Estimated by a model fitted to DFT

monoclinic CoGe (100) covered by cubic ZrB12 (100) was studied in ML-estimated r2SCAN+rVV10, where its work of separation equals 3.16 J m-2.
Within ML-estimated r2SCAN+rVV10, Os(0001) on HfO2(001) (tetragonal zirconia structure) (remark: this method failed a lab check: a work of adhesion's change between two substrates) is found to have a work of separation of 1.57 J m-2.
Within ML-estimated r2SCAN+rVV10, HfO2 (100) [Pca21] covered by cubic Li (110) (remark: this method failed a lab check: work of separation) is found to have a work of separation of 1.43 J m-2.
cubic ErAs (100) covered by tetragonal Fe2B (101) was studied in ML-estimated r2SCAN+rVV10, where its work of separation equals 2.19 J m-2.
Within ML-estimated r2SCAN+rVV10, cubic La2Hf2O7 (110) covered by cubic Cs (110) (remark: this method failed a lab check: work of separation) is found to have a work of separation of 0.42 J m-2.
cubic MgAg (110) covered by rhombohedral Ni3C (01-12) was studied in ML-estimated r2SCAN+rVV10, where its work of separation equals 3.18 J m-2.
hexagonal Zr (10-11) covered by cubic Nb (110) was studied in ML-estimated r2SCAN+rVV10, where its work of separation equals 3.84 J m-2.
trigonal SnSe2 (0001) covered by cubic Tl2PtCl6 (111) was studied in ML-estimated r2SCAN+rVV10, where its work of separation equals 0.26 J m-2.
Within ML-estimated r2SCAN+rVV10, orthorhombic YGe (001) covered by orthorhombic Co2Si (101) is found to have a work of separation of 3.01 J m-2.
Within ML-estimated r2SCAN+rVV10, orthorhombic YCuS2 (100) covered by cubic Ni (111) (remark: this method failed a lab check: work of separation) is found to have a work of separation of 1.76 J m-2.
Within ML-estimated r2SCAN+rVV10, P21/c Pd7Se2(100) on P42/mnm RuO2(101) is found to have a work of separation of 1.59 J m-2.
I41md NbAs(001) on I-42m NiSi3P4(100) was studied in ML-estimated r2SCAN+rVV10 (remark: this method failed a lab check: work of separation), where its work of separation equals 3.24 J m-2.
P21/m Ir4Si5(001) on Fm-3m SrO(100) was studied in ML-estimated r2SCAN+rVV10 (remark: this method failed a lab check: work of separation), where its work of separation equals 1.76 J m-2.
Within ML-estimated r2SCAN+rVV10, Mo (110) on a Pb-terminated tetragonal perovskite-structured PbTiO3 (100) substrate (remark: this method failed a lab check: a work of adhesion's change between two substrates) is found to have a work of separation of 1.18 J m-2.
hexagonal Re (10-10) covered by hexagonal Os (0001) was studied in ML-estimated r2SCAN+rVV10, where its work of separation equals 5.62 J m-2.
Within ML-estimated r2SCAN+rVV10, tetragonal Nb3B2 (100) covered by orthorhombic TaNi3 (001) is found to have a work of separation of 4.94 J m-2.
cubic BeSe (100) covered by orthorhombic ScSi (001) was studied in ML-estimated r2SCAN+rVV10 (remark: this method failed a lab check: work of separation), where its work of separation equals 1.39 J m-2.
Within ML-estimated r2SCAN+rVV10, monoclinic TaSb2 (10-1) covered by hexagonal HfB2 (0001) is found to have a work of separation of 2.77 J m-2.
hexagonal SrPd5 (11-21) covered by trigonal Ti3O (10-10) was studied in ML-estimated r2SCAN+rVV10, where its work of separation equals 3.85 J m-2.
orthorhombic CaSnO3 (010) covered by cubic Co2MnSi (110) was studied in ML-estimated r2SCAN+rVV10 (remark: this method failed a lab check: work of separation), where its work of separation equals 1.96 J m-2.
Within ML-estimated r2SCAN+rVV10, tetragonal Ti5Se4 (100) covered by hexagonal MnSb (10-11) is found to have a work of separation of 1.07 J m-2.
Within ML-estimated r2SCAN+rVV10, Pnma Ni2Si(001) on Fd-3m HfMo2(100) is found to have a work of separation of 5.01 J m-2.
Within ML-estimated r2SCAN+rVV10, tetragonal AlInAs2 (112) [zincblende (110)] covered by rhombohedral CaCN2 (11-20) is found to have a work of separation of 0.98 J m-2.
Within ML-estimated r2SCAN+rVV10, orthorhombic InS (010) covered by hexagonal TaB2 (0001) (remark: this method failed a lab check: work of separation) is found to have a work of separation of 3.41 J m-2.
Within ML-estimated r2SCAN+rVV10, tetragonal Cu2CdGeSe4 (001) covered by cubic SrHg (100) (remark: this method failed a lab check: work of separation) is found to have a work of separation of 2.47 J m-2.
tetragonal BaSrTi2O6 (110) [perovskite (100)] covered by tetragonal K2HgO2 (001) was studied in ML-estimated r2SCAN+rVV10, where its work of separation equals 1.88 J m-2.
Within ML-estimated r2SCAN+rVV10, rhombohedral PtCoO2 (0001) covered by hexagonal TiSe (10-10) is found to have a work of separation of 4.26 J m-2.
cubic ScPdSb (100) covered by orthorhombic CaBr2 (010) was studied in ML-estimated r2SCAN+rVV10, where its work of separation equals 0.51 J m-2.
Within ML-estimated r2SCAN+rVV10, cubic TiNiSn (110) covered by rhombohedral NaInSe2 (11-20) is found to have a work of separation of 2.21 J m-2.
Within ML-estimated r2SCAN+rVV10, cubic MgS (100) covered by cubic Mo (100) (remark: this method failed a lab check: work of separation) is found to have a work of separation of 1.82 J m-2.
Within ML-estimated r2SCAN+rVV10, hexagonal Ho (10-11) covered by trigonal Ta2C (01-11) is found to have a work of separation of 3.09 J m-2.
orthorhombic SrGd2O4 (001) covered by hexagonal Ta5N6 (10-10) was studied in ML-estimated r2SCAN+rVV10 (remark: this method failed a lab check: work of separation), where its work of separation equals 2 J m-2.